Approximate values from a learned model for possibly hypothetical materials (not calculations).

[ML-r2SCAN with HSE06's shift] Nb2O5-TiO2-La2O3 glass (27.3 mol% Nb2O5 and 24.2 mol% La2O3, balance TiO2) (remark: a learned potential made the glass; this method failed a lab check): predicted Tauc bandgap E_g = 4.37 eV
[ML-r2SCAN+rVV10] amorphous Na35Si34B31 oxide (remark: a learned potential made the glass): ρ = 2.22 g cm⁻³
[ML-r2SCAN+rVV10] ordered In0.4Ga0.6Sb (I-4m2, #119): predicted band gap = 0.18 eV
[ML-DFT-r2SCAN] GePt2 (P-3, #147), (2-1-11) surface: surface formation energy = 1.24 J m-2
[ML-r2SCAN+rVV10 with HSE06 band edges] RbS2Y (R-3m, #166), rubidium self-interstitial (remark: further charges may be stable): (1+/0) donor level above the valence band = 3.19 eV
[ML-DFT-r2SCAN] FePd2Zr (Fm-3m, #225), (221) surface: WF = 3.99 eV
[an ML model of the study of a defect (r2SCAN+rVV10, against HSE06's band edges)] Br3Cs3I3Tm (P-31m, #162), hydrogen interstitial (remark: further charges may be stable): defect formation energy for a midgap Fermi level, minimized over the allowed atomic chemical potentials = 2.13 eV
[ML-r2SCAN with HSE06 band edges] PbS2Sr (P4/nmm, #129), gadolinium on the strontium site (remark: further charges may be stable; 4f levels left out): (1+/0) donor level above the valence band = 1.56 eV
[ML-r2SCAN+rVV10 with HSE06 band edges] Fd-3m La2Zr2O7(110) on P21/m HfS3(001): valence-band offset (La2Zr2O7 minus HfS3) = 0.09 eV
[ML-r2SCAN+rVV10] ordered Sn0.75Si0.25Se (Pmc2_1, #26): effective mass of a hole (m*_h) = 0.46 m0
[ML-r2SCAN+U] GeO8Ti3 (P-4m2, #115): shear modulus of elasticity = 66 GPa
[ML-DFT-r2SCAN] amorphous Hf32In28Se22Sn18 oxide (remark: a learned potential made the glass): dielectric constant κ (static) = 14.8
[ML-DFT-r2SCAN] HgScCo4P4 (P4/mmm), (001) surface: surface formation energy = 0.59 J m-2
[ML-DFT-r2SCAN] Al6ClSc5 (Immm, #71): plasma frequency = 3.06 eV
[ML-r2SCAN+rVV10] La2O3-MgO-HfO2 glass (35.1 mol% La2O3 and 12.2 mol% HfO2, balance MgO) (remark: a learned potential made the glass): ΔE_f = -3.40 eV/atom
[ML-DFT-r2SCAN] trititanium aluminide (P4_2/n, #86), Al and Ti on each other's sites, charge: 0: formation energy of a close antisite pair = 0.91 eV